Machine-learning estimates, not calculations

| Formula | Theory | Remark | Work of separation W_sep [J/m2] |
|---|---|---|---|
| cubic LaPb3 (100) on top of tetragonal Nb5Si3 (110) | ML-estimated r2SCAN+rVV10 | - | 2.6 |
| cubic BeS (111)A on top of rhombohedral GaGeTe (0001) | ML-estimated r2SCAN+rVV10 | - | 0.3 |
| I4/mmm Pa(110) on Pmc21 AlInN2(100) [wurtzite (11-20)] | ML-estimated r2SCAN+rVV10 | this method failed a lab check: work of separation | 4.1 |
| cubic PdAs2 (111) on top of cubic Co (111) | ML-estimated r2SCAN+rVV10 | - | 2.9 |
| Pnnm PtGe2(010) on P-4m2 InGaAs2(001) [zincblende (100)] | ML-estimated r2SCAN+rVV10 | this method failed a lab check: work of separation | 1.4 |
| hexagonal TiB2 (10-12) on top of tetragonal SrS2 (100) | ML-estimated r2SCAN+rVV10 | this method failed a lab check: work of separation | 3.2 |
| Na(110) on HfSi(210) (FeB structure) | ML-estimated r2SCAN+rVV10 | this method has passed no lab check, and failed one on pairs that react | 1.1 |
| orthorhombic PdGe (101) on top of orthorhombic BaPd (010) | ML-estimated r2SCAN+rVV10 | - | 1.8 |
| Co(0001) on BaO-ended BaSnO3(001) (cubic perovskite structure) | ML-estimated r2SCAN+rVV10 | this method failed a lab check: a work of adhesion's change between two substrates | 0.8 |
| TaN (11-20) [P-6m2] on top of hexagonal MoSe2 (0001) | ML-estimated r2SCAN+rVV10 | this method failed a lab check: work of separation | 1.2 |
| orthorhombic Cu3Al (100) on top of orthorhombic NbB (010) | ML-estimated r2SCAN+rVV10 | - | 3.8 |
| I4/mcm CuAl2(211) on Fm-3m Ir(110) | ML-estimated r2SCAN+rVV10 | - | 5.5 |